ML-r2SCAN, averaged at 300 K, over all directions gives Be3Al2C3 [No. 166] a mean hole effective mass m_h* of 0.71 m_e. ML-r2SCAN gives Mg4La2Cu6O13 [Fmmm] a hole eff. mass of 1.30 m_e.